Surrogate-model predictions

{"formula": "germanium", "case": "substitutional O on the Ge sublattice beside B at a Ge site", "xc": "ML-estimated HSE06", "pair binding energy for a Fermi level at mid-gap [eV]": 0.37}
{"formula": "monoclinic HfO2", "case": "single Li atom replacing Hf adjacent to Li on the Hf sublattice", "xc": "ML-estimated HSE06", "complex binding energy, Li_Hf(-3) + Li_Hf(-3) → Li_Hf–Li_Hf(-6) [eV]": -1.58}
{"formula": "monoclinic ZrO2", "sg": "P21/c", "case": "Te on O's site next to Te on O's site", "xc": "ML-estimated HSE06", "energy released by the reaction Te_O(+2) + Te_O(+4) → Te_O–Te_O(+6) [eV]": 0.33}
{"formula": "zinc-blende BAs", "case": "first-neighbour pair formed by the F_i defect and a single H interstitial", "xc": "estimated HSE06", "binding energy for all-neutral constituents [eV]": 2.13}
{"formula": "hexagonal La2O3", "case": "Li on La's site next to Se on O's site", "xc": "estimated HSE06", "neutral-state association energy [eV]": 2.9}
{"formula": "bixbyite In2O3", "sg": "Ia-3", "case": "Ba on the In site paired with Sn at an In site", "xc": "ML-predicted HSE06", "fixed-charge binding energy for Ba_In(0) + Sn_In(+1) → Ba_In–Sn_In(+1) [eV]": 0.28}
{"formula": "crystalline InGaZnO4, with Ga and Zn ordered in rows", "case": "Re at a site normally held by In next to one N atom in an interstitial position", "xc": "ML-estimated HSE06", "binding energy for all-neutral constituents [eV]": 1.85}
{"formula": "hexagonal GaN", "case": "complex of Ba at a Ga site and the Ga vacancy", "xc": "ML-HSE06", "charge-conserving binding energy for Ba_Ga(0) + v_Ga(+1) → Ba_Ga–v_Ga(+1) [eV]": 3.01}
{"formula": "zinc-blende ZnS", "case": "N substituting for S paired with one Nb atom in place of a host Zn atom at nearest-neighbour distance", "xc": "ML-HSE06", "binding energy (positive if they attract) (Fermi level at the conduction band's bottom) [eV]": 0.03}
{"formula": "HfSiO4", "sg": "I41/amd", "case": "Be_Si-Sn_Si pair", "xc": "estimated HSE06", "pair binding energy at total charge -1 [eV]": 0.24}
{"formula": "silicon", "case": "In substituting for Si beside a Cl_Si substitution", "xc": "estimated HSE06", "binding energy (positive if they attract) (Cl_Si(+3) + In_Si(-1) → Cl_Si–In_Si(+2)) [eV]": 2.22}
{"formula": "β-Ga2O3", "case": "first-neighbour pair formed by a single Zr atom replacing Ga and Zr at a site normally held by Ga", "xc": "estimated HSE06", "complex binding energy, Zr_Ga(+1) + Zr_Ga(+1) → Zr_Ga–Zr_Ga(+2) [eV]": -0.31}
{"formula": "zinc-blende ZnSe", "sg": "F-43m", "case": "phosphorus substituting for selenium paired with tungsten at a zinc site", "xc": "ML-HSE06", "binding energy of the complex formed via P_Se(-1) + W_Zn(0) → P_Se–W_Zn(-1) [eV]": 0.37}
{"formula": "rutile GeO2", "case": "nearest-neighbour pair of Si substituting for Ge and the C_O substitutional defect", "xc": "ML-HSE06", "energy lowering upon pairing, C_O(+2) + Si_Ge(0) → C_O–Si_Ge(+2) [eV]": 0.39}
{"formula": "wurtzite BeO", "case": "Nb_Be-Fe_i pair", "xc": "surrogate HSE06", "binding energy of the pair in charge state +5 [eV]": -3.09}
{"formula": "wurtzite AlN", "case": "Sn_Al-Y_Al complex", "xc": "ML-predicted HSE06", "binding energy (positive if they attract) (Sn_Al(+1) + Y_Al(0) → Sn_Al–Y_Al(+1)) [eV]": -0.02}
{"formula": "sinoite (Si2N2O)", "case": "F_N-O_N complex", "xc": "ML-estimated HSE06", "binding energy associated with F_N(+2) + O_N(+1) → F_N–O_N(+3) [eV]": -1.29}
{"formula": "zinc-blende CdTe", "case": "1NN complex of Sb occupying one Cd site with an interstitial N atom", "xc": "estimated HSE06", "binding energy (positive if they attract) (Sb_Cd(+1) + N_i(-1) → Sb_Cd–N_i(0)) [eV]": 0.68}
{"formula": "diamond", "case": "interstitial H next to the Te-on-C substitution", "xc": "surrogate HSE06", "binding energy (positive if they attract) (Te_C(0) + H_i(-1) → Te_C–H_i(-1)) [eV]": 0.83}
{"formula": "wurtzite ZnO", "sg": "P63mc", "case": "nearest-neighbor pair of a P_O substitution and a Lu atom occupying a Zn site", "xc": "ML-HSE06", "binding energy (positive if they attract) (Lu_Zn(+1) + P_O(+1) → Lu_Zn–P_O(+2)) [eV]": -0.43}
{"formula": "α-Al2O3", "case": "complex of Hf replacing an Al atom and W on the Al site", "xc": "ML-HSE06", "binding energy of the 0 complex [eV]": 1.59}
{"formula": "zinc-blende InP", "case": "Zr_In substitutional defect paired with one Mn atom in an interstitial position at nearest-neighbour distance", "xc": "estimated HSE06", "binding energy for Zr_In(+1) + Mn_i(+1) → Zr_In–Mn_i(+2) [eV]": -0.15}
{"formula": "2H-MoS2", "sg": "P63/mmc", "case": "O on the S sublattice with a single N interstitial as its nearest neighbour", "xc": "ML-predicted HSE06", "binding energy for E_F pinned at the valence band's top [eV]": 0.61}
{"formula": "4H-SiC", "case": "single Al atom replacing Si next to Zn occupying one Si site", "xc": "ML-estimated HSE06", "complex binding energy for total charge 0 [eV]": 0.28}
{"formula": "bulk 2H-WSe2", "case": "Cl_Se substitution next to silicon at a selenium site", "xc": "estimated HSE06", "binding energy (positive if they attract) (Fermi level at the conduction band's bottom) [eV]": 0.85}
{"formula": "alpha-SnO", "sg": "P4/nmm", "case": "single Nb atom replacing Sn next to Zn on the Sn sublattice", "xc": "ML-predicted HSE06", "binding energy (positive if they attract) (Fermi level at mid-gap) [eV]": 0.38}
{"formula": "zinc-blende GaAs", "case": "As_Ga-Hf_Ga complex", "xc": "surrogate HSE06", "energy released by the reaction As_Ga(0) + Hf_Ga(+1) → As_Ga–Hf_Ga(+1) [eV]": 0.23}
{"formula": "anatase TiO2", "sg": "I41/amd", "case": "substitutional P on the Ti site directly beside one Se atom in place of a host O atom", "xc": "ML-HSE06", "binding energy (positive if they attract) (between neutral defects) [eV]": 0.63}
{"formula": "tetragonal SrTiO3", "case": "first-neighbour pair formed by As on the Ti sublattice and substitutional Te on the O site", "xc": "surrogate HSE06", "energy released by the reaction As_Ti(-1) + Te_O(0) → As_Ti–Te_O(-1) [eV]": 0.44}
{"formula": "HfZrO4", "sg": "Pc", "case": "Be on Hf's site next to Ga on Hf's site, an ordered alloy", "xc": "ML-predicted HSE06", "binding energy with pair and constituents neutral [eV]": 1.24}
{"formula": "zinc-blende GaSb", "case": "N interstitial beside Cd replacing a Ga atom", "xc": "ML-HSE06", "energy gain upon Cd_Ga(-1) + N_i(-1) → Cd_Ga–N_i(-2) [eV]": -0.24}
{"formula": "cubic BN", "case": "Na on the B sublattice immediately neighbouring the F_N substitutional defect", "xc": "ML-predicted HSE06", "binding energy, neutral complex from neutral partners [eV]": 9.02}